Machine-learning estimates, not calculations

Compound	Symmetry	Case	Method	Migration barrier [eV]
rhombohedral lithium tantalate	-	migration of the zirconium interstitial, q=+2	ML-r2SCAN	2.13
zinc-blende cadmium telluride	-	vacancy-assisted diffusion of substitutional nitrogen on tellurium sites, q=-1	estimated r2SCAN	1.86
rhombohedral yttrium oxyfluoride	-	vacancy-assisted diffusion of substitutional titanium on yttrium sites, q=-2	estimated HSE06	3.03
SiC	F-43m	N migration by the vacancy mechanism, 3C, on C's site, paired with a vacancy of C, charge -2	estimated r2SCAN	3.68